Estimated by a model fitted to DFT

- F-43m InP(110) on R-3m RbLuSe2(10-14): ML-r2SCAN+rVV10 work of separation 0.6 J/m²
- Fm-3m NaH(100) on Pm-3m K3OI(100): ML-r2SCAN+rVV10 work of separation 0.4 J/m²
- PrScO3(100) grown on cubic HfO2(110): ML-r2SCAN+rVV10 work of separation 2 J/m²
- Pm-3m ErMg(100) on Fm-3m CaSe(100): ML-r2SCAN+rVV10 (remark: this method failed a lab check: work of separation) work of separation 1 J/m²
- Li2CeP2(0001) grown on Mg2PN3(100): ML-r2SCAN+rVV10 work of separation 1.2 J/m²
- Nb3B2(100) grown on Y3Ge5(001): ML-r2SCAN+rVV10 work of separation 3.4 J/m²
- HfB2(0001) grown on GaGeTe(0001): ML-r2SCAN+rVV10 (remark: this method failed a lab check: work of separation) work of separation 1.6 J/m²
- VSi2(11−21) with a Co(0001) overlayer: ML-r2SCAN+rVV10 (remark: this method has passed no lab check, and failed one on pairs that react) work of separation 4.6 J/m²
- Cu(111) grown on MgGeN2(120): ML-r2SCAN+rVV10 (remark: this method failed a lab check: work of separation) work of separation 2 J/m²
- CrI3(0001) grown on Al5C3N(0001): ML-r2SCAN+rVV10 work of separation 0.4 J/m²
- LaOCl(001) with a Pd(111) overlayer: ML-r2SCAN+rVV10 (remark: this method failed a lab check: a work of adhesion's change between two substrates) work of separation 0.7 J/m²
- Sc2C(01-11) grown on BaB2Se6(001): ML-r2SCAN+rVV10 (remark: this method failed a lab check: work of separation) work of separation 2.2 J/m²
- P-3m1 Tm2O2S(0001) on R-3m RbTbSe2(0001): ML-r2SCAN+rVV10 work of separation 0.2 J/m²
- I41/amd YSi2(001) on I41/amd Sn(110): ML-r2SCAN+rVV10 work of separation 1.5 J/m²
- Sb(0001) grown on MgCu2(111): ML-r2SCAN+rVV10 work of separation 1.3 J/m²
- IrSi(101) grown on ZrGe2(021): ML-r2SCAN+rVV10 work of separation 2.2 J/m²
- Au(100) grown on SrZn2P2(10-11): ML-r2SCAN+rVV10 (remark: this method failed a lab check: work of separation) work of separation 1.3 J/m²
- Cmcm Hf3AlN(010) on F-43m InSb(110): ML-r2SCAN+rVV10 (remark: this method failed a lab check: work of separation) work of separation 2.5 J/m²
- P42/mnm MoO2(101) on R-3c InF3(01-12): ML-r2SCAN+rVV10 (remark: this method failed a lab check: work of separation) work of separation 1.8 J/m²
- MnGa(001) grown on YGa2(11-20): ML-r2SCAN+rVV10 work of separation 2.9 J/m²
- NiSi(001) grown on TiSi(210): ML-r2SCAN+rVV10 work of separation 3.2 J/m²
- F-43m AlAs(111)A on Cmcm AgCuS(001): ML-r2SCAN+rVV10 work of separation 2.1 J/m²
- TiRe(110) grown on FePt(101): ML-r2SCAN+rVV10 work of separation 4.8 J/m²
- Pm-3m VRh3(110) on P63/mmc Mo2GaC(0001): ML-r2SCAN+rVV10 work of separation 5.2 J/m²
- TiC(100) grown on WSi2(101): ML-r2SCAN+rVV10 work of separation 2.8 J/m²
- I4/mcm Zr2Si(001) on Pm-3m NbRh3(110): ML-r2SCAN+rVV10 work of separation 4.9 J/m²
- InF3(0001) grown on BaI2(001): ML-r2SCAN+rVV10 work of separation 0.7 J/m²
- ScTaO4(110) grown on IrF3(10-14): ML-r2SCAN+rVV10 work of separation 2.8 J/m²
- I4/mcm Hf2Ge(101) on P-3m1 MgAl2C2(10-11): ML-r2SCAN+rVV10 (remark: this method failed a lab check: work of separation) work of separation 2 J/m²
- YB2(10-11) grown on Hf(10-11): ML-r2SCAN+rVV10 work of separation 3.1 J/m²
- Pm-3m TbMg(110) on P6/mmm TaB2(10-11): ML-r2SCAN+rVV10 work of separation 2.7 J/m²
- Fd-3m Ge(110) on Ibam SiSe2(010): ML-r2SCAN+rVV10 work of separation 0.2 J/m²